Calculated results with some random noise added

compound	symmetry	system	method	remark	barrier to migration along the (0 1 0) plane [eV]
polar orthorhombic HfO$_2$	Pca2$_1$	migration of the Zr$_{\mathrm{Hf}}$–V$_{\mathrm{Hf}}$ pair, charge state -4	approximate r2SCAN meta-GGA	The r2SCAN search in 96 sites also met a path whose top is at only about 2.3 eV	2.9